Estimated by a model fitted to DFT

θ-aluminium oxide, substitutional magnesium impurity at the aluminum site complexed with a substitutional molybdenum impurity at the aluminum site (Mg_Al–Mo_Al) / ML-estimated hybrid DFT (HSE06) / binding energy of the complex (positive if bound) for Mg_Al⁻¹ + Mo_Al⁺³ -> (Mg_Al–Mo_Al)⁺² 1.48 eV
4H-SiC (P63mc), Ti on Si's site next to interstitial Cu / surrogate hybrid DFT (HSE06) / binding energy of the complex (positive if bound) for neutral pair from neutral constituents 0.92 eV
monoclinic hafnium dioxide (P2_1/c), substitutional lutetium impurity at the hafnium site complexed with a carbon interstitial (Lu_Hf–C_i) / estimated hybrid DFT (HSE06) / binding energy of the complex (positive if bound) for Lu_Hf⁻¹ + C_i⁺¹ -> (Lu_Hf–C_i)⁰ 0.53 eV
α-quartz silicon dioxide (P3_221), potassium interstitial complexed with a sodium interstitial (K_i–Na_i) / estimated hybrid DFT (HSE06) / binding energy of the complex (positive if bound) for EF at midgap -0.96 eV
germanium, bismuth substitutional complexed with a zinc substitutional (Bi_Ge–Zn_Ge) / ML-hybrid DFT (HSE06) / binding energy of the complex (positive if bound) for Bi_Ge⁺¹ + Zn_Ge⁻² -> (Bi_Ge–Zn_Ge)⁻¹ 0.8 eV
zinc(II) oxide, substitutional carbon impurity at the oxygen site complexed with a substitutional chlorine impurity at the oxygen site (C_O–Cl_O) / estimated hybrid DFT (HSE06) / binding energy of the complex (positive if bound) for C_O⁰ + Cl_O⁺¹ -> (C_O–Cl_O)⁺¹ 0.23 eV
aluminium nitride, substitutional tellurium impurity at the nitrogen site complexed with a hydrogen interstitial (Te_N–H_i) / ML-hybrid DFT (HSE06) / binding energy of the complex (positive if bound) for neutral pair from neutral constituents 3.98 eV
fluorite calcium difluoride, substitutional gallium impurity at the calcium site complexed with a vacant calcium site (Ga_Ca–Va_Ca) / ML-hybrid DFT (HSE06) / binding energy of the complex (positive if bound) for Ga_Ca⁻¹ + Va_Ca⁻² -> (Ga_Ca–Va_Ca)⁻³ -0.51 eV
elemental silicon, tellurium substitutional complexed with a vanadium interstitial / ML-hybrid DFT (HSE06) / binding energy of the complex (positive if bound) for Te_Si⁰ + vanadium_i⁰ -> (Te_Si–vanadium_i)⁰ 0.98 eV
rhombohedral perovskite lanthanum aluminum oxide, nickel interstitial complexed with the oxygen self-interstitial (Ni_i–O_i) / surrogate hybrid DFT (HSE06) / binding energy of the complex (positive if bound) for EF at midgap 0.39 eV
magnesia, substitutional aluminum impurity at the magnesium site complexed with a substitutional beryllium impurity at the magnesium site (Al_Mg–Be_Mg) / ML-predicted hybrid DFT (HSE06) / binding energy of the complex (positive if bound) for Al_Mg⁺¹ + Be_Mg⁺¹ -> (Al_Mg–Be_Mg)⁺² -0.18 eV